Output of a DFT surrogate for materials that may not exist (not first-principles results)

Mg-Cu-Ag-Bi compound Mg$_{8}$CuAg$_{7}$Bi$_{8}$ [R3] by ML-DFT (r2SCAN) → elastic shear modulus 19.7 GPa